{"compound": "Ta-Ni-Ga compound Ta4NiGa2", "space_group": "I4/mmm", "method": "ML-DFT (r2SCAN)", "formation energy [eV/atom]": -0.23}
{"compound": "a-SiO2-Ta2O5 (molar ratio 96.4:3.6)", "method": "ML-r²SCAN+rVV10", "remark": "a learned potential made the glass", "Young's modulus [GPa]": 67}
{"compound": "NbAs (001) on top of CdO (100)", "method": "ML-r²SCAN+rVV10", "remark": "this method failed a lab check", "work of separation [J/m²]": 3.05}
{"compound": "Co3Hf/amorphous SiO2 gate stack", "method": "ML-DFT (r2SCAN)", "remark": "a learned potential made the glass; this method failed a lab check", "effective work function [eV]": 3.99}
{"compound": "a-Ti0.27Sb0.22S0.51", "method": "ML-r²SCAN with HSE06's shift", "remark": "a learned potential made the glass; this method failed a lab check", "predicted Tauc gap [eV]": 1.57}
{"compound": "Fe-Rh compound Fe6Rh", "space_group": "R-3m", "system": "(01-12) slab", "method": "ML-DFT (r2SCAN)", "surface energy [J/m2]": 2.56}
{"compound": "Ca2Se3O8", "space_group": "P-1", "system": "F substituting for O", "method": "ML-DD-RSH-CAM", "remark": "further charges may be stable", "transition level above valence band (+1/0) [eV]": 3.64}
{"compound": "Pb2Sc4NaNO9", "space_group": "P21212", "method": "ML-DFT (r2SCAN)", "hole mass [m_e]": 2.32}
{"compound": "Sc9Ti3Si2Ni2Te8(112) surface", "space_group": "Pmmm", "method": "ML-r²SCAN+rVV10", "surface energy [J/m2]": 1.05}
{"compound": "tin arsenide SnAs2", "space_group": "Pnma", "system": "(210) slab", "method": "ML-RPBE", "surface energy [J/m2]": 0.14}
{"compound": "Y2O2S", "space_group": "P-3m1", "method": "ML-DFT (r2SCAN)", "static dielectric constant": 12.8}
{"compound": "AlS3O9Cl3", "space_group": "P-3", "system": "(0001) surface", "method": "ML-DFT (r2SCAN)", "ionization energy [eV]": 8.22}
{"compound": "BaGeO2", "space_group": "Pmc21", "system": "at 300 K", "method": "ML-r²SCAN+rVV10", "isotopically pure lattice thermal conductivity [W/(m K)]": 3.7}
{"compound": "AcHBr2", "space_group": "P63/mmc", "system": "at 300 K", "method": "ML-r²SCAN+rVV10", "isotopically pure lattice thermal conductivity [W/(m K)]": 5.3}
{"compound": "Zn4Sr2N3Sb", "space_group": "P4", "method": "ML-DFT (r2SCAN)", "plasma frequency [eV]": 2.01}
{"compound": "monolayer PtSe2 on Sn(101)", "method": "ML-r²SCAN+rVV10 with HSE06 band edges", "remark": "this method failed a lab check", "electron barrier [eV]": 0.73}
{"compound": "Zr (10-11) on top of BaO (100)", "method": "ML-r²SCAN+rVV10", "remark": "this method failed a lab check", "work of separation [J/m²]": 1.58}
{"compound": "CaGa2Se4", "space_group": "Fddd", "system": "Li on Ca's site", "method": "ML-r²SCAN with HSE06 band edges", "remark": "further charges may be stable", "transition level above valence band (0/-1) [eV]": 0.34}
{"compound": "Cr (110) coating on Si-terminated La2SiO5 (010)", "method": "ML-r²SCAN+rVV10 with HSE06 band edges", "electron barrier [eV]": 1.84}
{"compound": "a-Ge0.45Sb0.25Te0.26Se0.04", "method": "ML-r²SCAN+rVV10", "remark": "a learned potential made the glass", "Young's modulus [GPa]": 36.5}
{"compound": "Ag (111)/Li3Sb (110) interface, coincidence cell 2", "method": "ML-r²SCAN+rVV10 with HSE06 band edges", "remark": "this method failed a lab check", "electron barrier [eV]": 0.50}
{"compound": "SnBaTeO6(10-10) surface", "space_group": "P-31c", "method": "ML-DFT (r2SCAN)", "surface energy [J/m2]": 1.05}
{"compound": "a-Zr0.57P0.43O2.215", "method": "ML-DFT (r2SCAN)", "remark": "a learned potential made the glass", "static dielectric constant": 12.2}
{"compound": "iron platinum nickel boride Fe2PtNi3B3", "space_group": "Fmmm", "method": "ML-DFT (r2SCAN)", "predicted band gap [eV]": 0.00}
{"compound": "C14H8ZnF4N4O4", "space_group": "P-1", "method": "ML-hybrid DFT (HSE06)", "electronic permittivity": 2.66}
{"compound": "Cr3O2Sb(0001) surface", "space_group": "P63/mmc", "method": "ML-DFT (r2SCAN)", "work function [eV]": 4.74}
{"compound": "Zn3Sc3As2NO3", "space_group": "P31m", "method": "ML-DFT (r2SCAN)", "predicted band gap [eV]": 0.57}
{"compound": "MoNi4/4H-SiC (000-1)", "method": "ML-r²SCAN with HSE06 band edges", "remark": "this method failed a lab check", "electron barrier [eV]": 1.32}
{"compound": "LaAg(CO3)2", "space_group": "C2/c", "method": "ML-DFT (r2SCAN)", "static dielectric constant": 9.5}
{"compound": "Fm-3m MgO(100) on Pa-3 FeS2(100)", "method": "ML-r²SCAN+rVV10 with HSE06 band edges", "valence offset (film less substrate) [eV]": -0.01}
{"compound": "lanthanum aluminum telluride La4AlTe3", "space_group": "Pm-3m", "method": "ML-DFT (r2SCAN)", "bulk modulus [GPa]": 55}
{"compound": "YIr/SiGe (100)", "method": "ML-DFT (r2SCAN)", "interface energy [J/m²]": -0.12}